Wherever a method is named below, the value is a machine-learned estimate of what it would give, not a calculation or measurement. Some random noise has been added.

In this work, the segregation energy (energy change on moving the dopant from inside the semiconductor to its most stable interface site) for the Ti_i defect where MoSi₂ (MoSi2 type) meets Ge(001) (remark: an idealized interface) at the surrogate DFT (r2SCAN) level is -2.7 eV.
Within the surrogate DFT (r2SCAN) approximation, the interface segregation energy (lowest-energy interface site minus semiconductor bulk site) for an interstitial Na atom at the junction of CoSi and Ge(001) (remark: an idealized interface) takes the value -1.84 eV.
Here the best-site segregation energy (interface minus semiconductor interior) for the TiAl/Si(111) heterointerface hosting Se on a host lattice site (remark: an idealized interface) is given by surrogate DFT (r2SCAN) as -2.7 eV.
Surrogate DFT (r2SCAN) | Ga substituting for Si at the interface of Si(001) with an overlayer of Hf₃Ge₂ (U3Si2 type) (remark: an idealized interface) | interface segregation energy (lowest-energy interface site minus semiconductor bulk site) | -1.3 eV
Within surrogate DFT (r2SCAN), the interfacial dopant segregation energy for Al at an interstitial site at the junction of Cr₃Si and SiGe(110) (remark: an idealized interface) comes to -3.1 eV.
For the Pt_i defect at an interface site in the Pb/Si(110) stack (remark: an idealized interface), the interface segregation energy (referenced to the dopant inside the semiconductor, negative if the best interface site attracts it) at the surrogate DFT (r2SCAN) level of theory is -2.3 eV.
Surrogate DFT (r2SCAN) | Te on the Si sublattice at the boundary between SiGe(001) and a film of amorphous Si₀.₆Ca₀.₄O₁.₁₆N₀.₂₉ (remark: an idealized interface; a learned potential made the glass) | segregation energy (best interface site versus semiconductor bulk, negative values favour pile-up) | -0.7 eV
This section concerns an interstitial Ru atom where PtGe₂ (CaCl2 type) meets Si(001) (remark: an idealized interface), whose segregation energy (negative when the best interface site is more stable than a site inside the semiconductor) in surrogate DFT (r2SCAN) is -2.08 eV.
Going by surrogate DFT (r2SCAN), the interface segregation energy (referenced to the dopant inside the semiconductor, negative if the best interface site attracts it) for an extra Sc atom between lattice sites at the interface that Si(001) forms with LaCu₂ (relaxed from COD 1524225) (remark: an idealized interface) should be -3.0 eV.
If you need the segregation energy per atom (most stable interface position minus a position inside the semiconductor) for the Ni interstitial placed at the Pt₂Sn₃-on-Si(110) interface (remark: an idealized interface), surrogate DFT (r2SCAN) gives about -1.0 eV.
In this work, the segregation energy (minimum dopant energy over interface sites minus its energy within the semiconductor) for the Ni interstitial at the interface that Ge(110) forms with Ni₂In (relaxed from COD 7063465) (remark: an idealized interface) at the surrogate DFT (r2SCAN) level is -2.1 eV.
Q: What is the surrogate DFT (r2SCAN) interfacial dopant segregation energy for an interface between Tl and Si(001) containing the Mg-on-Si substitution (remark: an idealized interface)? A: -2.9 eV.
